Estimated by a model fitted to DFT

Crystal, Functional, Remark, Work of separation per unit area [J m-2]
P4/nmm SrHCl (001)/Fm-3m TbN (100), ML-estimated r2SCAN+rVV10, -, 0.3
Fm-3m CoSi2 (110)/Fd-3m LuIr2 (111), ML-estimated r2SCAN+rVV10, -, 4.3
P4/mmm PdHg(101) on Fd-3m YNi2(111), ML-estimated r2SCAN+rVV10, -, 2.8
R-3m PdCoO2 (01-15)/Fm-3m Cs2ZrCl6 (100), ML-estimated r2SCAN+rVV10, this method failed a lab check: work of separation, 0.6
Fm-3m Rb2Se(111) on P21/m HfS3(001), ML-estimated r2SCAN+rVV10, -, 0.3
P63/mmc Be (10-11)/Cmcm La3TaO7 (110), ML-estimated r2SCAN+rVV10, this method failed a lab check: work of separation, 1.8
R-3c TeO3 (01-12)/F-43m ZnS (110), ML-estimated r2SCAN+rVV10, -, 1.4
P21/m HfS3 (001)/P-3m1 MgCl2 (0001), ML-estimated r2SCAN+rVV10, -, 0.2